# Learned estimates of DFT results for real and hypothetical materials

Calculations on YSr3Zn4 [P4/mmm] with ML-r2SCAN yield a −ε′/ε″ (633 nm) of 0.39.
With ML-r2SCAN+rVV10, we obtain for Y2NiCu [R3m] a −ε′/ε″ (633 nm) of 0.36.
With ML-r2SCAN, we obtain for Ta4Ti3Nb2B6Au4 [I4/mmm] a −ε′/ε″ (633 nm) of 0.03.
Calculations on Th4Ag3Au2 [P-3m1] with ML-r2SCAN yield a −ε′/ε″ (633 nm) of 0.61.
Calculations on TmPt3Si2 [C2/m] with ML-r2SCAN yield a −ε′/ε″ (633 nm) of 0.11.
Calculations on La2DyAl8Ga8Cu6 [P-62m] with ML-r2SCAN yield a −ε′/ε″ (633 nm) of 0.23.
Calculations on ScTiAl4 [F-43m] with ML-r2SCAN yield a −ε′/ε″ (633 nm) of 0.04.
Calculations on CoRhZn2 [P4/mmm] with ML-r2SCAN yield a −ε′/ε″ (633 nm) of 0.21.
Calculations on BaRhInGe [P4/nmm] with ML-r2SCAN yield a −ε′/ε″ (633 nm) of 0.50.
With ML-r2SCAN, we obtain for Zr6ZnSn [Pm-3] a −ε′/ε″ (633 nm) of 0.40.
With ML-r2SCAN, we obtain for Ni3Ga [Pmmn] a −ε′/ε″ (633 nm) of 0.56.
Calculations on Ba2Ir [Pnma] with ML-r2SCAN yield a −ε′/ε″ (633 nm) of 0.00.